Rough figures, taken from calculations and perturbed at random

Compound & Symmetry & Case & Theory & Remark & Result \\
\hline
bixbyite yttria & Ia-3, #206 & phosphorus interstitial migration, q = +5 & approximate r²SCAN & r2SCAN's barrier changed by -0.50 eV from the smaller supercell to the larger, so it may not be converged in the cell's size & barrier to long-range migration in three dimensions 2.22 eV \\
rhombohedral LAO & - & Hf_Al–Mg_Al pair & approximate HSE & - & complex binding energy for Hf_Al^+ + Mg_Al^0 ⇌ (Hf_Al–Mg_Al)^+ (isolated defects minus complex) 0.28 eV \\
2H-MoS2 & P63/mmc & P on S's site next to a vacancy of S & approximate HSE & P_S–v_S(-3) has its parts in two layers & complex binding energy for P_S^- + v_S^2- ⇌ (P_S–v_S)^3- (isolated defects minus complex) -0.05 eV \\
wurtzite gallium nitride & - & v_Ga & approximate HSE & - & E(-/2-) - E_VBM 1.86 eV \\